At the ML-r2SCAN level, Cr3Ni3Rh2 [Immm, orthorhombic] shows an estimated E_g of 0.0 eV. According to ML-r2SCAN, a neutral vacancy on the germanium sublattice (V_Ge) in Ti5Ge2C3 [R-3m, rhombohedral] (Ge-rich growth conditions) has a formation enthalpy of 1.9 eV. According to ML-r²SCAN+rVV10 with HSE06 band edges, a rhombohedral CrBr3(0001)/orthorhombic Si2CN4(100) junction has a valence band offset E_v(CrBr3) − E_v(Si2CN4) of -0.1 eV. According to ML-r²SCAN+rVV10 with HSE06 band edges, a lithium dopant on a zinc site (Li_Zn) in ZnTe [P6_3mc, hexagonal] (remark: further charges may be stable) has an E(1-/0) - E_VBM of 0.1 eV.